Estimates for ideal, clean interfaces

Task: estimate the surrogate r²SCAN+rVV10 result for cubic LaZn(100)/cubic CoAl$_{2}$O$_{4}$(100) (remark: this method failed a lab check: work of separation).
Answer: work of separation per unit area 3.3 J/m^2

Task: estimate the surrogate r²SCAN+rVV10 result for orthorhombic Ru$_{2}$Si(001)/bct In(001).
Answer: work of separation per unit area 2.42 J/m^2